Estimated by a model fitted to DFT

tantalum nitride (10-10) [P-6m2] deposited on tantalum dioxide (100) [P4_2/mnm] by estimated r²SCAN+rVV10 → work of separation 2.14 J/m²
nickel arsenide (10-10) [P6_3/mmc] deposited on Ba2BiSbO6(11-20) [R-3] by estimated r²SCAN+rVV10 (remark: this method failed a lab check: work of separation) → work of separation 0.85 J/m²
Pm-3m Cu3Au(100) on Cc Cu2SiS3(010) by estimated r²SCAN+rVV10 (remark: this method failed a lab check: work of separation) → work of separation 1.72 J/m²
hafnium(0001) [P6_3/mmc] deposited on praseodymium scandate (101) [Pnma] by estimated r²SCAN+rVV10 (remark: this method failed a lab check: work of separation) → work of separation 2.36 J/m²
beryllium(10-11) [P6_3/mmc] deposited on lanthanum oxytelluride (103) [I4/mmm] by estimated r²SCAN+rVV10 (remark: this method failed a lab check: work of separation) → work of separation 1.16 J/m²
P4/mmm SrNb4O6(001) on Pa-3 RuS2(100) by estimated r²SCAN+rVV10 (remark: this method failed a lab check: work of separation) → work of separation 1.51 J/m²
Im-3m K(110) on Pm-3m NbRh3(100) by estimated r²SCAN+rVV10 → work of separation 1.23 J/m²
aluminum(111)/zinc blende-type silicon carbide (110) by estimated r²SCAN+rVV10 (remark: this method failed its lab check) → work of separation 2.59 J/m²
YPt2(111) [Fd-3m] deposited on niobium pentoxide (100) [C2/c] by estimated r²SCAN+rVV10 (remark: this method failed a lab check: work of separation) → work of separation 2.19 J/m²
HfRu(110) [Pm-3m] deposited on TmTl(111) [Pm-3m] by estimated r²SCAN+rVV10 → work of separation 2.81 J/m²
Pm-3m AuZn(110) on P42/mnm RuO2(110) by estimated r²SCAN+rVV10 → work of separation 1.82 J/m²
K3OI(100) [Pm-3m] deposited on lanthanum aluminate (01-12) [R-3c] by estimated r²SCAN+rVV10 → work of separation 1.71 J/m²
titanium monoxide (201) [C2/m] deposited on CuAl(11-2) [C2/m] by estimated r²SCAN+rVV10 → work of separation 2.23 J/m²
molybdenum digermanide (001) [Pnma] deposited on iridium oxide (100) [P4_2/mnm] by estimated r²SCAN+rVV10 → work of separation 3.24 J/m²
manganese aluminum (001) [P4/mmm] deposited on lanthanum oxysulfide (01-11) [P-3m1] by estimated r²SCAN+rVV10 (remark: this method failed a lab check: work of separation) → work of separation 1.25 J/m²
silver(100) [Fm-3m] deposited on scandium disilicate (010) [C2/m] by estimated r²SCAN+rVV10 (remark: this method failed a lab check: work of separation) → work of separation 0.77 J/m²